Crystal  Space group  Case  Theory  Remark  Result
In0.1875Al0.3125Ga0.5P/AlP0.0625As0.9375, strained to GaAs (001)  -  -  ML-HSE06 + SOC  this method failed a lab check  barrier height for holes going from the first layer to the second layer 0.04 eV
MgSi4C4O  P-3m1, trigonal  Al_Mg defect  ML-DD-RSH-CAM  further charges may be stable  E(0/+1) - E_VBM 3.15 eV
LaYO3 (100) on top of trigonal SiO2 (10-10)  -  -  ML-r²SCAN+rVV10 with HSE06 band edges  -  barrier height for holes going from the film to the substrate 1.67 eV
Ni6NbW2SbS17  R3, rhombohedral  -  ML-r²SCAN+U+rVV10  -  predicted band gap 0.55 eV